Neural-network predictions

Cs3Rb3Ag6Te2S4 (Fmmm) was studied in ML-r2SCAN and r2SCAN+rVV10, where its ε_∞ equals 4.8.
Within ML-r2SCAN, CsRbZrF6 (Pbcm) is found to have an ε_∞ of 2.1.
Ag2MgCoF6 (P2_1/c) was studied in ML-HSE06, where its ε_∞ equals 2.6.
Within ML-HSE06, K2P2S6 (Immm) is found to have an ε_∞ of 3.8.